Compound & Space group & System & Theory & Remark & Result \\
\hline
orthorhombic SnHfS$_3$ & Pnma & Al incorporated on the Hf sublattice, optimal growth conditions for forming the defect & ML-r²SCAN+rVV10 with HSE06 band edges & further charges may be stable & formation energy with Fermi level in mid gap 0.52 eV \\
orthorhombic ZnCdSe$_2$ & Pmn2$_1$ & T = 300 K & ML-r²SCAN+rVV10 & - & isotopically pure lattice thermal conductivity 5.1 W/(m K) \\
orthorhombic RhY$_3$Se$_2$ (130) & Immm & - & ML-r²SCAN & - & work function 3.11 eV \\
orthorhombic Pd$_3$In$_{10}$Al$_3$ & Pbam & Al–In antisite pair, charge: 0 & ML-r²SCAN & - & energy to exchange two nearby atoms 0.09 eV \\
SrSnO$_3$/PbSn$_x$Ti$_{1-x}$O$_3$ (x = 0.5) heterojunction grown on Ba$_{0.5}$Ca$_{0.5}$ZrO$_3$(001) & - & - & an ML model of a dielectric-dependent hybrid with spin–orbit coupling & this method failed a lab check & electron barrier from the first layer into the second 0.38 eV \\
triclinic TaCd$_{15}$O$_8$Te$_8$ (011) & P1 & - & ML-r²SCAN & - & work function 4.21 eV \\
Si3RuGe2 & P4/mmm & - & ML-r²SCAN & - & shear modulus 63 GPa \\
tetragonal VC (112) & I4$_1$/amd & - & ML-GGA-PBEsol & - & work function 4.55 eV \\
Pm-3m YMg(110) on Fm-3m Cu(110), fit 2 & - & - & ML-r²SCAN+rVV10 & this method failed a lab check & work of separation 2.86 J/m² \\
amorphous Hf75Si11Lu9Co5 oxide & - & - & ML-r²SCAN & a learned potential made the glass & static dielectric constant 16.5 \\
bilayer CrPSe3 & - & - & ML-r²SCAN+rVV10 & this method failed a lab check & work of separation 0.287 J/m² \\
Ag(111) on B-ended ReB2(0001) (rhenium diboride structure) & - & - & ML-r²SCAN+rVV10 & this method failed a lab check & work of separation 1.65 J/m² \\
amorphous HfO$_2$ with a Ti$_3$Mo overlayer & - & - & ML-r²SCAN & a learned potential made the glass & unrelaxed work of separation 3.81 J/m² \\
tetragonal TcZr$_2$O$_6$ & P4mm & - & ML-HSE & - & estimated band gap 2.65 eV \\
amorphous ZrO$_2$ with a CdHf overlayer & - & - & ML-r²SCAN & a learned potential made the glass & unrelaxed work of separation 2.24 J/m² \\
tetragonal Fe$_2$SrSb$_2$ & P4/nmm & - & ML-r²SCAN+rVV10 & - & bulk modulus 63 GPa \\
Pt$_2$Si(112)/Ga(010) interface & - & - & ML-r²SCAN+rVV10 & this method failed a lab check & work of separation 2.56 J/m² \\
SrPtF6 & P-31c & - & ML-HSE & - & electronic permittivity 2.27 \\
monoclinic Sn$_2$CdO$_2$BrCl & P2$_1$/c & - & ML-r²SCAN+rVV10 & - & mean electron effective mass 0.72 m_e \\
orthorhombic GdAlO$_3$(100)/trigonal SiO$_2$(10-11) heterojunction, coincidence cell 2 & - & - & ML-r²SCAN+rVV10 with HSE06 band edges & 4f levels left out & valence offset (film less substrate) 1.37 eV \\
monoclinic La$_4$UPbZr$_2$ & P2/m & - & ML-HSE & - & estimated band gap 0.00 eV \\
monoclinic B$_2$Si$_2$O$_7$ & P2$_1$/c & - & ML-r²SCAN & - & static dielectric constant 6.00 \\
BaPdS2 & Cmcm & - & ML-r²SCAN & - & electronic permittivity by r2SCAN 7.05 \\
triclinic CuC$_6$N$_5$H$_4$ & P-1 & - & ML-r²SCAN+rVV10 & - & hole mass 7.2 m_e \\